Neural-network predictions for materials that may not exist (not calculations)

| compound | space group | functional | remark | result |
|---|---|---|---|---|
| K2CeSi3O9 | P63/m | ML-r2SCAN | - | formation energy from the elements -3.02 eV per atom |
| amorphous Ge34Si8Sb13Te39Se6 (at.%) | - | ML-HSE06 | a learned potential made the glass | estimated E_gap (excl. tail states) 1.34 eV |
| MgZr15Ti4C15 | R-3m | ML-r2SCAN | - | estimated bandgap 0.00 eV |
| Ta3Co2Si3Ni | I4/m | ML-r2SCAN | - | bulk modulus B0 237 GPa |
| FeB4/InP(110) | - | ML-r2SCAN | - | interface energy E_int 1.75 J m-2 |
| NbN/AlGaSb2(110) | - | ML-r2SCAN | - | interface energy E_int 0.41 J m-2 |
| MgGa4Al7Nb3O24 | #8 | ML-r2SCAN | - | hole eff. mass 8.9 m_e |
| Ba9Bi2Se6 (0001) surface | #164 | ML-r²SCAN+rVV10 | - | ionisation energy 2.71 eV |